ML-r2SCAN meta-GGA predicts that a-Fe–W–B (59 at.% Fe, 5 at.% W and 36 at.% B) (remark: a learned potential made the glass) has a ΔEf of 0.0 eV atom⁻¹.